Rough figures, taken from calculations and perturbed at random

| Crystal | Symmetry | System | Theory | Remark | Result |
|---|---|---|---|---|---|
| Hf0.5Zr0.5O2 in hafnia's polar orthorhombic form, with Hf and Zr in alternate (001) planes | - | Mg on Hf's site | approximate HSE06 | - | ε(-1/-2) referenced to the valence band edge 1.22 eV |
| diamond cubic Si | Fd-3m | complex of Au on the Si sublattice and Te on the Si sublattice at nearest-neighbour separation | approximate HSE06 | - | +1/0 level relative to the VBM 1.08 eV |
| monoclinic HfO2 | P21/c | 1NN complex of the N-on-O substitution with a single Cu interstitial | approximate HSE06 | the host may rearrange around N_O–Cu_i(-2) | transition level above valence band (0/-2) 5.49 eV |